Surrogate-model predictions

cubic aluminum antimonide (100) covered by hexagonal titanium diboride (0001) / ML-estimated r2SCAN+rVV10 (remark: this method failed a lab check: work of separation) / work of separation 3.2 J/m²